Values estimated by a neural network for materials that may not exist

Cs2AlTe8 (space group I41/acd) by ML-r²SCAN+rVV10 shifted to the HSE06 gap -> c-axis refractive index at 589 nm 3.8